Estimates, from a fitted model

Columns: ML-estimated elastic stiffness constant C33 [GPa]; ML-estimated average volume per atom [Å³]; ML-estimated θ_D [K]; ML-estimated shear modulus [GPa]; ML-estimated thermal conductivity [W/(cm K)]
F$_{1.9}$FeN$_{0.1}$ | 148 12.10 402 33.1 0.0263
Ge$_{0.7}$Si$_{0.3}$O$_2$ (P3$_1$21) | 127 12.88 410 33.4 0.065
K$_6$Cr$_3$GaPO$_{16}$ | 57 15.89 306 15.1 0.0141
SrH2O2 | 35.5 11.96 337 19.6 0.081
Rb6K3Cr2Ag3I18 | 23.4 40.5 110 5.9 0.00307
BaBrPd | 55 29.4 165 14.4 0.0227
MoS$_{1.2}$O$_{0.8}$ | 74 15.65 336 45.8 0.360
K3LiCr2O8 | 56 15.73 307 14.1 0.0176